Estimated by a model fitted to DFT

Fm-3m TiN(100) on Fd-3m LiZn(110) by ML-estimated r2SCAN+rVV10 => work of separation 1.3 J m⁻²
cubic PrMg(100)/cubic Cu$_3$TaTe$_4$(100) stack by ML-estimated r2SCAN+rVV10 (remark: this method failed a lab check: work of separation) => work of separation 1.63 J m⁻²
Cmcm HfTe5(010) on Fm-3m Pt(110) by ML-estimated r2SCAN+rVV10 => work of separation 1.83 J m⁻²
P-6m2 TaN(10-10) on Pm-3m MgAg(100) by ML-estimated r2SCAN+rVV10 => work of separation 2.16 J m⁻²
tetragonal NbAs(103)/orthorhombic YF$_3$(101) stack by ML-estimated r2SCAN+rVV10 (remark: this method failed a lab check: work of separation) => work of separation 0.53 J m⁻²
cubic Nb(111)/cubic ZrRu(111) stack by ML-estimated r2SCAN+rVV10 => work of separation 6.2 J m⁻²
orthorhombic CoGe$_2$(111)/TiO$_2$(112) [I4$_1$/amd] stack by ML-estimated r2SCAN+rVV10 (remark: this method failed a lab check: work of separation) => work of separation 0.58 J m⁻²
Pt(001) deposited on PbF$_2$(111) by ML-estimated r2SCAN+rVV10 (remark: this method failed a lab check: a work of adhesion's change between two substrates) => work of separation 0.85 J m⁻²